According to ML-RPBE, a Ta₂Pd₉Te(110) slab (P4/mmm) has an Ead of O using RPBE of -0.79 eV.
According to ML-DFT-r2SCAN, the (100) surface of Ba2AcZr3AsO8 (P4mm) (from the bulk band edges) has a valence band maximum below the vacuum level of 3.28 eV.
At the ML-r2SCAN with HSE06 band edges level, HfAl3 on GaN(10-10) (remark: this method failed a lab check) shows an n-type barrier height of 0.61 eV.
According to ML-r2SCAN+rVV10, P63/mmc CuScO2(11-20) on P63mc CdS(11-20) (remark: this method failed a lab check) has a work of separation of 0.80 J m⁻².